Compound & Symmetry & Theory & Remark & Estimated band gap Eg [eV] \\
\hline
Cs3 Er1 S3 & C2/m, monoclinic & ML-r2SCAN+rVV10 & 4f levels left out & 3.0 \\
Ca3 La1 S4 & Cmmm, orthorhombic & ML-r²SCAN & - & 0.0 \\